Calculated results with some random noise added

Q: What does approximate HSE06 give for the zirconium-zirconium pair (Zr(Al)–Zr(Al)) in alpha-Al2O3?
A: The transition level above valence band (+2/+1) is 4.36 eV.

Task: estimate the approximate HSE06 result for the vacancy-titanium pair (V(Hf)–Ti(Hf)) in o-HfO2 (Pca21) (remark: the host may rearrange around Ti_Hf–v_Hf(0); the host may rearrange around Ti_Hf–v_Hf(-1); Ti_Hf–v_Hf can rearrange into a lower defect).
Answer: transition level below conduction band (0/-1) 4.24 eV